Machine-learning estimates, not calculations

When tetragonal TaO2(100) on top of cubic Mg2Sn(110) is calculated with surrogate r2SCAN+rVV10 (remark: this method failed a lab check: work of separation), the separation work is 1.24 J m⁻².
When orthorhombic Pd7Se4(010) on top of oP10-CrB4(001) is calculated with surrogate r2SCAN+rVV10, the separation work is 3.06 J m⁻².
When cubic TiN(100) on top of cubic NiMnSb(110) is calculated with surrogate r2SCAN+rVV10, the separation work is 1.71 J m⁻².
When rhombohedral MoS2(0001) on top of cubic GeTe(100) is calculated with surrogate r2SCAN+rVV10, the separation work is 0.33 J m⁻².
When hexagonal Nb2GaC(0001) on top of hexagonal CdS(0001)B is calculated with surrogate r2SCAN+rVV10 (remark: this method failed a lab check: work of separation), the separation work is 3.42 J m⁻².
When rhombohedral B6As(10-11) on top of orthorhombic CaCl2(010) is calculated with surrogate r2SCAN+rVV10, the separation work is 0.79 J m⁻².
When fcc Au(110) on top of spinel Mg2GeO4(111) is calculated with surrogate r2SCAN+rVV10 (remark: this method failed a lab check: work of separation), the separation work is 1.49 J m⁻².
We ran surrogate r2SCAN+rVV10 on trigonal CaMg2Sb2(10-11) on top of hexagonal GaN(10-10) and found that its separation work is 1.08 J m⁻².
We ran surrogate r2SCAN+rVV10 on Pt(001) on Mo2C(110) (ζ-Fe2N structure) (remark: this method has passed no lab check, and failed one on pairs that react) and found that its ideal work of separation (W_sep) is 4.69 J m⁻².
We ran surrogate r2SCAN+rVV10 on Fm-3m TbTe(100) on I41/amd YSi2(001) and found that its separation work is 1.05 J m⁻².
We ran surrogate r2SCAN+rVV10 on P2/c MgWO4(010) on P63/mmc BaNiO3(11-20) and found that its separation work is 1.15 J m⁻².
We ran surrogate r2SCAN+rVV10 on tetragonal MnAl(001) on top of cubic KBr(100) (remark: this method failed a lab check: work of separation) and found that its separation work is 0.37 J m⁻².
We ran surrogate r2SCAN+rVV10 on cubic GeTe(111) on top of rhombohedral NiTiO3(0001) and found that its separation work is 1.11 J m⁻².
When orthorhombic V2B3(010) on top of trigonal BaMg2P2(10-11) is calculated with surrogate r2SCAN+rVV10 (remark: this method failed a lab check: work of separation), the separation work is 1.55 J m⁻².
When monoclinic Hf2Te(001) on top of orthorhombic BaPd(010) is calculated with surrogate r2SCAN+rVV10, the separation work is 0.88 J m⁻².
When the LiF(110)/Ag(001) interface is calculated with surrogate r2SCAN+rVV10 (remark: this method failed a lab check: a work of adhesion's change between two substrates), the ideal work of separation (W_sep) is 0.47 J m⁻².
We ran surrogate r2SCAN+rVV10 on hexagonal BaAgP(10-12) on top of monoclinic SrBi2O4(100) and found that its separation work is 0.57 J m⁻².
When P42/mnm MnO2(100) on P2/c ScTaO4(110) is calculated with surrogate r2SCAN+rVV10, the separation work is 1.46 J m⁻².
When P63/mmc AuSn(0001) on Fm-3m K2Se(110) is calculated with surrogate r2SCAN+rVV10 (remark: this method failed a lab check: work of separation), the separation work is 0.82 J m⁻².
We ran surrogate r2SCAN+rVV10 on hexagonal Cd(0001) on top of fcc Ag(111) and found that its separation work is 1.67 J m⁻².
When hexagonal Cr2AlC(0001) on top of orthorhombic FeP2(001) is calculated with surrogate r2SCAN+rVV10 (remark: this method failed a lab check: work of separation), the separation work is 4.81 J m⁻².
We ran surrogate r2SCAN+rVV10 on Cmcm Hf3AlN(001) on Pm-3m Ti3AlN(100) and found that its separation work is 3.5 J m⁻².
We ran surrogate r2SCAN+rVV10 on Fd-3m YNi2(110) on I4/mmm In(101) and found that its separation work is 2.63 J m⁻².
We ran surrogate r2SCAN+rVV10 on orthorhombic V2B3(010) on top of A15 Nb3Au(111) and found that its separation work is 4.81 J m⁻².
When cubic TbHg(111) on top of bcc Mo(110) is calculated with surrogate r2SCAN+rVV10, the separation work is 3.19 J m⁻².
When P4/nmm BaZrN2(001) on Pnma GaO2H(100) is calculated with surrogate r2SCAN+rVV10, the separation work is 0.66 J m⁻².
When β-Mn-type Mo3Al2C(100) on top of tetragonal YB4(001) is calculated with surrogate r2SCAN+rVV10, the separation work is 4.14 J m⁻².
When Al(111) on RuB2(110) (ruthenium diboride structure) is calculated with surrogate r2SCAN+rVV10 (remark: this method has passed no lab check, and failed one on pairs that react), the ideal work of separation (W_sep) is 2.83 J m⁻².
When hexagonal Mo2GaC(10-10) on top of L12 VIr3(100) is calculated with surrogate r2SCAN+rVV10, the separation work is 3.72 J m⁻².
We ran surrogate r2SCAN+rVV10 on TiSi2(001) (Fddd) on top of orthorhombic Cu2SnTe3(101) and found that its separation work is 1.62 J m⁻².
We ran surrogate r2SCAN+rVV10 on tetragonal Ti5Si4(100) on top of cubic Co2MnGa(111) and found that its separation work is 4.7 J m⁻².
We ran surrogate r2SCAN+rVV10 on L12 VRh3(110) on top of tetragonal TiH2(112) and found that its separation work is 3.39 J m⁻².